Surrogate-model predictions for known or invented materials:

NiWO9As2 (Pnma, #62) by ML-r2SCAN+U -> predicted band gap 2.9 eV
Ni6InAs (P4/mmm) by ML-r2SCAN+rVV10 -> predicted band gap 0.0 eV
Zr5TiN6 (P63/mcm) by ML-r²SCAN -> predicted band gap 0.0 eV
Al3C3S2 (Fm-3m) by ML-r2SCAN+rVV10 -> predicted band gap 0.0 eV